Rough figures, taken from calculations and perturbed at random

{"compound": "monoclinic HfO2", "system": "complex of Sc at a Hf site and interstitial Cu", "method": "approximate HSE06", "remark": "the host may rearrange around Sc_Hf(+1)", "binding energy (positive if they attract) (Fermi level at the host's own trapped hole's level) [eV]": 0.45}